Estimated by a model fitted to DFT

Within ML-predicted HSE06, O on N's site next to interstitial Co in wurtzite AlN [P63mc] is found to have a binding energy of the complex ((O_N–Co_i) (q = -1) formed from O_N (q = -1) + Co_i (q = 0), positive means attraction) of 1.2 eV.
A beryllium–oxygen defect pair (Be_C–O_C) in 4H-SiC was studied in ML-predicted HSE06, where its binding energy of the complex ((Be_C–O_C) (q = 0) formed from Be_C (q = -2) + O_C (q = +2), positive means attraction) equals 2.36 eV.
Al on In's site next to Mg on In's site in zinc-blende InP [F-43m] was studied in estimated HSE06, where its binding energy of the complex ((Al_In–Mg_In) (q = -1) formed from Al_In (q = 0) + Mg_In (q = -1), positive means attraction) equals -0.01 eV.
Within ML-predicted HSE06, a chromium–potassium defect pair (Cr_i–K_i) in Si-I is found to have a binding energy of the complex ((Cr_i–K_i) (q = +2) formed from Cr_i (q = +1) + K_i (q = +1), positive means attraction) of -0.14 eV.
Within estimated HSE06, a sulfur–beryllium defect pair (S_C–Be_i) in diamond (C) is found to have a binding energy of the complex ((S_C–Be_i) (q = 0) formed from S_C (q = 0) + Be_i (q = 0), positive means attraction) of 1.63 eV.
A copper–lithium defect pair (Cu_i–Li_i) in beta-Ga2O3 [C2/m] was studied in surrogate HSE06, where its binding energy of the complex ((Cu_i–Li_i) (q = +3) formed from Cu_i (q = +2) + Li_i (q = +1), positive means attraction) equals -0.56 eV.
An yttrium–potassium defect pair (Y_Ga–K_i) in wurtzite GaN [P63mc] was studied in estimated HSE06, where its binding energy of the complex (p-type limit, E_F = E_v, positive means attraction) equals 0.11 eV.
A silver–indium defect pair (Ag_Ge–In_Ge) in rutile GeO2 was studied in ML-estimated HSE06, where its binding energy of the complex (neutral defects, positive means attraction) equals 0.77 eV.
An iron–nitrogen defect pair (Fe_La–N_O) in hexagonal La2O3 was studied in surrogate HSE06, where its binding energy of the complex ((Fe_La–N_O) (q = +7) formed from Fe_La (q = +2) + N_O (q = +5), positive means attraction) equals 1.01 eV.
Within surrogate HSE06, a phosphorus–tin defect pair (P_O–Sn_Al) in corundum (Al2O3) is found to have a binding energy of the complex ((P_O–Sn_Al) (q = +5) formed from P_O (q = +4) + Sn_Al (q = +1), positive means attraction) of -1.21 eV.
An aluminum–phosphorus defect pair (Al_Zn–P_O) in wurtzite ZnO [P63mc] was studied in ML-predicted HSE06, where its binding energy of the complex (neutral defects, positive means attraction) equals 1.67 eV.
A tantalum–fluorine defect pair (Ta_Ca–F_i) in fluorite CaF2 was studied in estimated HSE06, where its binding energy of the complex ((Ta_Ca–F_i) (q = -2) formed from Ta_Ca (q = -1) + F_i (q = -1), positive means attraction) equals -0.13 eV.